Output of a DFT surrogate for materials that may not exist (not calculations):

- TmTe2Ge2(105) surface in #139: ML-r2SCAN E_surf 0.2 J/m²
- Zr4NbAl3Ni4B in #139: ML-r2SCAN predicted energy band gap 0.0 eV
- La2In3 in #127: ML-r2SCAN rigidity modulus 27 GPa
- amorphous Si76Ta24 oxide: ML-r2SCAN (remark: a learned potential made the glass) low-frequency dielectric constant 5.8
- CaCu2GeS4 in #6, at 300 K: ML-r2SCAN isotopically pure lattice thermal conductivity 1.5 W/mK
- amorphous Zr45La32Ti23 oxide: ML-r2SCAN+rVV10 (remark: a learned potential made the glass) ΔE_form -3.7 eV per atom
- Bi (0001)/ML GeSe junction: ML-r2SCAN+rVV10 Wad (unrelaxed) 0.4 J/m²
- Ba3Dy2Sc4S12 in Cm: ML-r2SCAN+rVV10 hole effective mass 0.9 m_0
- YbNb2O6 in #62: ML-r2SCAN rigidity modulus 76 GPa
- 4H-SiC (000-1) covered by Zr2Rh: ML-r2SCAN interface energy E_int 0.8 J/m²
- B4Ge3O12 in I-43d: ML-r2SCAN orientation-averaged linear expansion coefficient α(300 K) 8 ppm/K
- Nb (110)/ML WSi2N4 junction: ML-r2SCAN+rVV10 with HSE06 band edges (remark: this method failed a lab check) n-type SBH 0.5 eV
- B2WO6 in #145, O vacancy migration, ion charge: -2, path: the easiest: ML-HSE06 on a learned potential's paths migration barrier Em 1.0 eV
- Cs4BiFeO6 in Amm2: ML-HSE06 high-frequency dielectric constant 3.4
- ordered Hg0.25Zn0.75Te in #121: ML-HSE06 high-frequency dielectric constant 8
- non-crystalline Si0.96Mg0.04Ox: ML-r2SCAN (remark: a learned potential made the glass) low-frequency dielectric constant 4.0